- CaDySBr₃ (C2/m, No. 12): ML-DFT-HSE06 birefringence 0.104
- Ag₂HgGeO₄ (I4̄, No. 82): ML-r²SCAN, of the electrons alone, at long wavelengths birefringence 0.060
- Ag₃PbF₇ (Cm, No. 8): ML-DFT-r2SCAN birefringence 0.084
- Rb2Sr2B5Te2O15 (C2/m): ML-DFT-HSE06 birefringence 0.210
- Cu₄Ga₆O₁₃ (I4̄3m, No. 217): ML-DFT-r2SCAN birefringence 0.005
- Se2S7 (P21/c): ML-DFT-HSE06 birefringence 0.567
- NaSiAgF₆ (P321, No. 150): ML-DFT-HSE06 birefringence 0.009
- BeZnSnPb₃O₇ (C2, No. 5): ML-DFT-r2SCAN birefringence 0.084